Within ML-r2SCAN, monoclinic yttrium iridate (space group C2/m, No. 12) is found to have a hole mass of 2.86 m₀.
trigonal Rb2CuVCl6 (space group P-3m1, No. 164) was studied in ML-r2SCAN+U+rVV10, where its hole mass equals 5.4 m₀.
monoclinic C14H20ClN (space group P21, No. 4) was studied in ML-r2SCAN+rVV10, where its hole mass equals 10.2 m₀.
Within ML-r2SCAN+rVV10, Tl2(SH)F (space group P21/m) is found to have a hole mass of 0.65 m₀.